# Estimates from a network trained on simulations for known or invented materials (not calculations)

We ran ML-r2SCAN+rVV10 on P4/nmm WO3(001) on an I41/a SrMoO4(001) substrate, coincidence cell 2 (remark: this method failed a lab check) and found that its work of separation is 0.54 J/m².